Output of a DFT surrogate for known or invented materials (not calculations):

amorphous Te0.53S0.4Ge0.07 by ML-r2SCAN+rVV10 (remark: a learned potential made the glass) => Young's modulus 17.3 GPa
Rh(111) on Sb2O3(100) (valentinite structure) by ML-r2SCAN+rVV10 with HSE06 band edges => electron barrier 1.46 eV
amorphous Y80Al20 oxynitride with 48% N by ML-r²SCAN (remark: a learned potential made the glass) => static dielectric constant 19.5
amorphous silicon lanthanum oxynitride (Si0.98La0.02O1.234N0.504) by an ML model of a learned potential => density 2.62 g/cm³
interface between crystalline Mo3AlC4 and Al2O3, with 4.5 O/nm² at the interface by ML-r²SCAN (remark: a learned potential made the glass; this method failed a lab check) => effective work function 4.30 eV
hexagonal Se4Y3 in P6_3/m, (21-31) surface by ML-GGA-PBEsol => surface energy 0.57 J/m²
tetragonal Mg2Mn2N8RuTi3 in P4/mmm by ML-r²SCAN => formation energy -1.16 eV per atom
Os(0001)/B-terminated ReB2(0001) by ML-r2SCAN+rVV10 (remark: this method failed a lab check) => work of separation 4.01 J/m²
Sn3N4 in Fd-3m, Sb on Sn's site by ML-r2SCAN with HSE06 band edges (remark: further charges may be stable) => transition level above valence band (+1/0) 1.59 eV
amorphous S0.39Si0.21Ge0.18Sb0.11Te0.11 by an ML model of a learned potential => density 3.16 g/cm³
amorphous Co0.8P0.08Nb0.07B0.05 by ML-r²SCAN (remark: a learned potential made the glass; the modulus is about 15% above a fully relaxed glass's) => Young's modulus 161 GPa
amorphous Ta0.69Hf0.18Zr0.13O2.34 by ML-r2SCAN with HSE06's shift (remark: a learned potential made the glass; this method failed a lab check) => predicted Tauc gap 4.74 eV
rhombohedral B10Co12Ni6Pb2Sc4Y in R3m, (0001) surface by ML-BEEF-vdW, on RPBE's structures => adsorption energy of S by BEEF-vdW -1.27 eV
Nb(110)/ML α-In2Se3 (tetrahedral In down) by ML-r2SCAN+rVV10 with HSE06 band edges (remark: this method failed a lab check) => electron barrier 0.49 eV
Y(0001)/RuO2(110) by ML-r2SCAN+rVV10 (remark: this method failed a lab check) => work of separation 5.41 J/m²
triclinic ordered MgSn0.5Ge0.5Sb0.0625P1.9375 in P1, P on the Mg site (PMg) by ML-r2SCAN with HSE06 band edges (remark: further charges may be stable) => transition level above valence band (0/-1) 1.40 eV